ML-r²SCAN gives TmCoPt6 (space group P4/mmm) an atomic volume of 15.7 Å^3/atom. ML-r²SCAN predicts that Ba1 Sc4 Te8 Y1 (space group P2/m) has an atomic volume of 33.2 Å^3/atom. ML-r²SCAN gives ZnScP (space group P3m1) an atomic volume of 17.6 Å^3/atom. ML-r²SCAN predicts that Rh2 Ru20 Ta3 Ti10 Y5 (space group P4/mmm) has an atomic volume of 15.7 Å^3/atom. ML-r²SCAN gives Bi1 Ta1 Ti2 (space group P4/mmm) an atomic volume of 19.0 Å^3/atom. ML-r²SCAN gives Mg2 Rh3 Y1 (space group P-3m1) an atomic volume of 16.4 Å^3/atom. ML-HSE gives Ag2 Bi4 O7 (space group I4_1cd) an atomic volume of 18.6 Å^3/atom. ML-r²SCAN gives Al2 Fe1 Ge2 Si1 Tc3 (space group P-6m2) an atomic volume of 14.0 Å^3/atom.